About these data: all values are estimated by a machine-learned model of the named method and are neither calculated nor measured. Some random noise has been added.

Property: relaxed separation energy per unit area; system: W(110) on orthorhombic perovskite-type CaZrO3(001) with H at 0.83 monolayer coverage trapped beneath the film (remark: not checked against measurements); ML-r2SCAN value: 0.8 J/m2.
Evaluating the relaxed work of separation for Co(0001) on SiO2(0001) (quartz structure) with a sheet density of 8.1e14 Cl atoms per cm² where the two meet (remark: not checked against measurements) with ML-r2SCAN gives 0.0 J/m².
The value we adopt for the ML-r2SCAN+rVV10 work of separation (relaxed separated slabs minus the joined interface, per unit area, with the impurity on its preferred side) of Be(0001) bonded to NiSi2(110) (fluorite structure) with Al at a dose of 6.1e14 cm^-2 in between (remark: this method has passed no lab check, and failed one on pairs that react) is about 2.09 J/m².
The predicted relaxed separation work for CaO(001) (rock salt structure) covered first with 3.5e14 atoms/cm² of B and then with Pd(001) (remark: this method failed a lab check: a work of adhesion's change between two substrates), using ML-r2SCAN+rVV10, is about 1.5 J/m2.
ML-r2SCAN+rVV10 relaxed interfacial work of separation for an overlayer of Pd(001) on B-ended CuAl2-type Mo2B(001) with Si at 13.1 atoms per nm² at the buried interface (remark: this method has passed no lab check, and failed one on pairs that react): 3.76 J/m2.
In ML-r2SCAN+rVV10, the relaxed separation work associated with Bi(0001)/tugarinovite-type MoO2(-101) with 3.7e14 atoms/cm² of Cl between film and substrate (remark: this method has passed no lab check, and failed one on pairs that react) is 0.5 J/m².
ML-r2SCAN relaxed work of separation (cost per unit area of detaching the film, with the impurity on the more favourable face) for an overlayer of Pt(111) on O-ended delafossite-type PtCoO2(0001) with B impurities at 1.0e15 cm⁻² at the buried interface (remark: not checked against measurements): about 4.0 J/m2.
The value we adopt for the ML-r2SCAN+rVV10 relaxed separation energy per unit area of TiO2-ended SrTiO3(001) (cubic perovskite structure) coated with NiAl(110), with 6.6e14 Cl atoms per square centimetre at the boundary (remark: this method failed a lab check: a work of adhesion's change between two substrates) is about 0.9 J/m².
The entry for an overlayer of Nb(110) on BaF2(110) (fluorite structure) with 2.2e14 F atoms per square centimetre at the buried interface (remark: not checked against measurements) records the ML-r2SCAN relaxed work of adhesion as 0.7 J/m².
For Tl(0001) on lithium metasilicate-type Li2SiO3(100) with P at 13.1 atoms per nm² between them (remark: this method failed a lab check: a work of adhesion's change between two substrates), the relaxed work of separation (cost per unit area of detaching the film, with the impurity on the more favourable face) expected from ML-r2SCAN+rVV10 is about 0.41 J/m².
If you need the separation energy per unit area (after relaxation, impurity kept on the side that minimizes the energy) for Sb(0001) in contact with Mo-ended cubic perovskite-type SrMoO3(001) across an interface containing 10.4 atoms/nm² of C (remark: not checked against measurements), ML-r2SCAN gives 0.94 J/m².
